Estimates for ideal, clean interfaces

a film of Al$_2$O$_3$(0001) [R-3c] on LaCuOSe(101) [P4/nmm] was studied in estimated r2SCAN+rVV10, where its work of separation W$_{sep}$ equals 1.78 J/m².

Imma MgB7(010) on Fddd SrN6(011) was studied in estimated r2SCAN+rVV10, where its work of separation W$_{sep}$ equals 1.89 J/m².